## tetragonal lithium carbodiimide (Li$_2$CN$_2$) in I4/mmm, Li-site Ca (Ca$_\text{Li}$)
ML-HSE results
remark: further charges may be stable
charge-state transition level (0/-1) referenced to the VBM: 4.5 eV

## monoclinic As$_{11}$Na$_7$O$_{48}$Te$_7$ in P2$_1$
ML-r²SCAN results
electron effective mass: 1.3 m_e